Approximate values from a learned model (not first-principles results)

ML-DFT-r2SCAN run on neodymium orthoferrite (space group Pnma, #62), neutral Va_O, O-rich conditions finished: defect formation energy = 4.85 eV
ML-DFT-r2SCAN run on Pt₃BaSi₂ (space group P6/mmm, #191), neutral Va_Si, Si-rich conditions finished: defect formation energy = -0.15 eV
ML-r2SCAN+U run on Ti₄SrO₉ (space group P4/n, #85), neutral Va_O, O-rich conditions finished: defect formation energy = 5.21 eV
ML-r2SCAN+rVV10 run on ordered CsSr₀.₅Ca₀.₅Br₃ (space group Fm-3m, #225), neutral Va_Br, Br-rich conditions finished: defect formation energy = 4.34 eV
ML-DFT-HSE06 run on Cu3AuS2 (space group P1), neutral Au vacancy, Au-rich finished: defect formation energy = 0.54 eV
ML-DFT-r2SCAN run on SbAg3Al4O12 (space group Im-3), neutral O vacancy, O-rich finished: defect formation energy = 2.72 eV
ML-DFT-r2SCAN run on ordered Na₁.₅Li₀.₅O (space group Ibam, #72), neutral Va_O, O-rich conditions finished: defect formation energy = 5.73 eV
ML-DFT-r2SCAN run on Pd5Al3 (space group Pbam), neutral Al vacancy, Al-rich finished: defect formation energy = 2.12 eV
ML-DFT-r2SCAN run on LaRh3Ge2 (space group P6/mmm), neutral Rh vacancy, Rh-rich finished: defect formation energy = 1.82 eV
ML-DFT-r2SCAN run on Zr5NbIn4C5 (space group P-3m1), neutral In vacancy, In-rich finished: defect formation energy = 1.01 eV
ML-DFT-r2SCAN run on Pt₃Co₃GaY₁₂ (space group Im-3, #204), neutral Va_Y, Y-rich conditions finished: defect formation energy = 1.80 eV
ML-DFT-r2SCAN run on Ga11O15N (space group P1), neutral N vacancy, N-rich finished: defect formation energy = 3.24 eV
ML-DFT-r2SCAN run on Rh₇Fe₅ (space group Cmmm, #65), neutral Va_Fe, Fe-rich conditions finished: defect formation energy = 1.95 eV
ML-DFT-r2SCAN run on Zn2SnO4 (space group P4122), neutral O vacancy, O-rich finished: defect formation energy = 4.20 eV
ML-DFT-r2SCAN run on K₃NbO₉P₂ (space group P2₁/c, #14), neutral Va_P, P-rich conditions finished: defect formation energy = 11.47 eV
ML-DFT-r2SCAN run on antifluorite dirhodium phosphide, neutral Va_P, P-rich conditions finished: defect formation energy = 4.95 eV
ML-DFT-r2SCAN run on Bi₁₀Sn₉Ni₆O₄₅ (space group P-1, #2), neutral Va_Sn, Sn-rich conditions finished: defect formation energy = 7.44 eV
ML-DFT-r2SCAN run on Sn₄Ni₂Y₃ (space group C2/m, #12), neutral Va_Ni, Ni-rich conditions finished: defect formation energy = 0.78 eV
ML-DFT-r2SCAN run on ZrSc₄N₂ (space group R3m, #160), neutral Va_N, N-rich conditions finished: defect formation energy = 4.67 eV
ML-DFT-r2SCAN run on In₂Y₃Ca (space group Pmma, #51), neutral Va_Ca, Ca-rich conditions finished: defect formation energy = 1.36 eV
ML-r2SCAN+rVV10 run on C₃H₅BrCuN₃S (space group P2₁/c, #14), neutral Va_Cu, Cu-rich conditions finished: defect formation energy = 0.55 eV
ML-DFT-r2SCAN run on CrCuSiAgP2 (space group Pnma), neutral Cr vacancy, Cr-rich finished: defect formation energy = 1.87 eV
ML-DFT-r2SCAN run on Zr9Al8B12 (space group P-3m1), neutral Al vacancy, Al-rich finished: defect formation energy = 0.39 eV
ML-DFT-r2SCAN run on cubic sodium tungstate, neutral Va_O, O-rich conditions finished: defect formation energy = 5.49 eV